Approximate values from a learned model for possibly hypothetical materials (not calculations).

| formula | theory | remark | E_c(In0.25Al0.75As0.1875Sb0.8125) - E_c(Zn0.3125Cd0.6875Se) [eV] |
|---|---|---|---|
| ZnxCd1−xSe (x = 0.3125)/In0.25Al0.75As0.1875Sb0.8125 heterojunction on GaSb(001) | ML-HSE06 + spin-orbit coupling | this method failed a lab check | 1.10 |